Ge4IrLa2Ni3 [P-4m2] / ML-r2SCAN meta-GGA / shear modulus 61 GPa
Cd0.25Mg0.75Te/In0.3125Ga0.6875As0.9375Sb0.0625 on CdTe(110) / ML-HSE06 with spin–orbit coupling (remark: this method failed a lab check) / hole barrier from the first layer into the second -1.07 eV
Tl2ZrSeS2 [P21/m] / ML-r2SCAN meta-GGA (remark: without LO-TO splitting) / highest zone-center phonon frequency 303 cm⁻¹
amorphous Se6Si23Te71 / an ML model of a learned potential / density 4.59 g/cm³
GeIn2S [I4_1/amd] / ML-HSE06 hybrid DFT / predicted band gap 0.00 eV
B2 TbMg (111) contact to antifluorite potassium telluride (111) / ML-r²SCAN+rVV10 with HSE06 band edges (remark: this method failed a lab check; 4f levels left out) / electron barrier 0.00 eV
Al2Mg2Rh5Zn [P4/mbm] / ML-r2SCAN meta-GGA / plasma frequency 4.84 eV
YIrGe [Pnma] / ML-r2SCAN meta-GGA / formation energy -1.03 eV per atom
As8O32SnSr3Zr4 [Cm] / ML-r2SCAN meta-GGA / shear modulus 30.2 GPa
amorphous Si0.93Zr0.05Ba0.02O1.98 / ML-r²SCAN+rVV10 (remark: a learned potential made the glass) / formation energy -3.01 eV/atom
NiGe3P3 [P21] / ML-HSE06 hybrid DFT / predicted band gap 0.00 eV
Br7MgRb4 [C2/m] / ML-r²SCAN+U+rVV10 / hole mass 5.4 m_e